# Neural-network predictions for materials that may not exist

SO<sub>2</sub>(201) surface (P4<sub>2</sub>/mbc, tetragonal), from the bulk band edges
functional: ML-HSE06 hybrid DFT
valence band maximum below the vacuum level: 8.8 eV

Cs<sub>2</sub>MnSnTe<sub>4</sub>(011) surface (Fddd, orthorhombic), from the bulk band edges
functional: ML-HSE06 hybrid DFT
valence band maximum below the vacuum level: 4.5 eV

SrCrF<sub>5</sub>(110) surface (P2<sub>1</sub>2<sub>1</sub>2<sub>1</sub>, orthorhombic), from the bulk band edges
functional: ML-r²SCAN+U
valence band maximum below the vacuum level: 7.4 eV

BaCdInF7 (P2/c), (11-1) surface, from the bulk band edges
functional: ML-HSE06 hybrid DFT
valence band maximum below the vacuum level: 9.6 eV

CsGeH<sub>3</sub>(11-20) surface (R3m, rhombohedral), from the bulk band edges
functional: ML-r²SCAN+rVV10
valence band maximum below the vacuum level: 4.0 eV

Ca4As3 (Pbam), (100) surface, from the bulk band edges
functional: ML-HSE06 hybrid DFT
valence band maximum below the vacuum level: 2.6 eV

AgScO2 (P-3m1), (10-11) surface, from the bulk band edges
functional: ML-HSE06 hybrid DFT
valence band maximum below the vacuum level: 5.3 eV

BaSi<sub>2</sub>O<sub>2</sub>P<sub>2</sub>(001) surface (Pbcn, orthorhombic), from the bulk band edges
functional: ML-r2SCAN meta-GGA
valence band maximum below the vacuum level: 4.6 eV

Li<sub>2</sub>CuF<sub>5</sub>(100) surface (C2/c, monoclinic), from the bulk band edges
functional: ML-HSE06 hybrid DFT
valence band maximum below the vacuum level: 9.7 eV

Ag6TeO6 (R-3), (10-10) surface, from the bulk band edges
functional: ML-r2SCAN meta-GGA
valence band maximum below the vacuum level: 5.8 eV

SrSiAs2 (I-42d), (001) surface, from the bulk band edges
functional: ML-HSE06 hybrid DFT
valence band maximum below the vacuum level: 4.7 eV

SrY<sub>2</sub>CuO<sub>5</sub>(001) surface (Pnma, orthorhombic), from the bulk band edges
functional: ML-HSE06 hybrid DFT
valence band maximum below the vacuum level: 5.4 eV